Predictions of a model fitted to DFT for known or invented materials (not simulated directly)

ML-r²SCAN+U run on BaO6W2 (021) surface [C2/m], from the bulk band edges finished: E_vac − E_VBM = 5.0 eV
ML-r2SCAN run on CaNbO4 (1-11) surface [P-1], from the bulk band edges finished: E_vac − E_VBM = 6.9 eV
ML-r2SCAN run on La3ThV4SnPt2O18 [Pm], (100) surface, from the bulk band edges finished: E_vac − E_VBM = 4.2 eV
ML-r²SCAN+rVV10 run on As2GeO5 (102) surface [Pnma], from the bulk band edges finished: E_vac − E_VBM = 6.4 eV
ML-r2SCAN run on ClKO3 (110) surface [Pnma], from the bulk band edges finished: E_vac − E_VBM = 7.1 eV
ML-r²SCAN+rVV10 run on Cu3TaTe4 (110) surface [Fmm2], from the bulk band edges finished: E_vac − E_VBM = 4.6 eV
ML-HSE06 run on CoCuNiO8V2 (011) surface [P21/c], from the bulk band edges finished: E_vac − E_VBM = 7.6 eV
ML-r²SCAN+U run on Ni2O16P4RaV2 (0001) surface [R-3], from the bulk band edges finished: E_vac − E_VBM = 4.6 eV
ML-r2SCAN run on GdSc5N6 [C2/m], (021) surface, from the bulk band edges finished: E_vac − E_VBM = 3.5 eV
ML-r2SCAN run on Zr2SiN4 [I41/amd], (001) surface, from the bulk band edges finished: E_vac − E_VBM = 5.1 eV
ML-HSE06 run on CsNaCuSi4O10 [P-1], (010) surface, from the bulk band edges finished: E_vac − E_VBM = 6.5 eV
ML-r2SCAN run on ordered InSe0.5S0.5 (0001) surface [P3m1], from the bulk band edges finished: E_vac − E_VBM = 5.6 eV
ML-r2SCAN run on NaO3V (120) surface [Pbcm], from the bulk band edges finished: E_vac − E_VBM = 8.1 eV
ML-HSE06 run on In4Te3 (110) surface [Pnnm], from the bulk band edges finished: E_vac − E_VBM = 4.7 eV
ML-r2SCAN run on InO6Y3 (01-12) surface [R-3], from the bulk band edges finished: E_vac − E_VBM = 5.5 eV
ML-HSE06 run on In2Se4Te (010) surface [C2/m], from the bulk band edges finished: E_vac − E_VBM = 5.6 eV
ML-r2SCAN run on Rb(NH3)2I [C2/c], (001) surface, from the bulk band edges finished: E_vac − E_VBM = 5.5 eV
ML-r2SCAN run on CdO3S (100) surface [P21/c], from the bulk band edges finished: E_vac − E_VBM = 7.1 eV
ML-HSE06 run on BeC2Cd4MgO9 (11-1) surface [P21/c], from the bulk band edges finished: E_vac − E_VBM = 6.4 eV
ML-HSE06 run on ordered Cd0.5Zn0.5F2 (001) surface [I41/a], from the bulk band edges finished: E_vac − E_VBM = 10.3 eV
ML-HSE06 run on AlCe3FeS7 (10-10) surface [P63], from the bulk band edges finished: E_vac − E_VBM = 5.6 eV
ML-r2SCAN run on As2SiZn (110) surface [I-42d], from the bulk band edges finished: E_vac − E_VBM = 5.2 eV
ML-r²SCAN+U run on HfO6V2 (103) surface [P42/mnm], from the bulk band edges finished: E_vac − E_VBM = 6.1 eV
ML-r2SCAN run on AgCr5S8 (023) surface [Cm], from the bulk band edges finished: E_vac − E_VBM = 5.7 eV
ML-r2SCAN run on Cu3O12Ta2Ti2 (001) surface [C2/m], from the bulk band edges finished: E_vac − E_VBM = 6.5 eV
ML-HSE06 run on BeTiN2 [I-42d], (100) surface, from the bulk band edges finished: E_vac − E_VBM = 5.3 eV
ML-HSE06 run on CsGaS2 [C2/c], (110) surface, from the bulk band edges finished: E_vac − E_VBM = 4.9 eV
ML-r2SCAN run on AsO5V (001) surface [P212121], from the bulk band edges finished: E_vac − E_VBM = 9.4 eV
ML-HSE06 run on AgMgPS4 (010) surface [Pna21], from the bulk band edges finished: E_vac − E_VBM = 6.9 eV
ML-r²SCAN+rVV10 run on ordered Mg0.5Zn0.5S (102) surface [I-42d], from the bulk band edges finished: E_vac − E_VBM = 6.6 eV
ML-HSE06 run on Fe3O3Se2Sr2 (100) surface [Pbam], from the bulk band edges finished: E_vac − E_VBM = 4.5 eV
ML-r2SCAN run on Be2Cs3O6Pa (0001) surface [P-3m1], from the bulk band edges finished: E_vac − E_VBM = 2.8 eV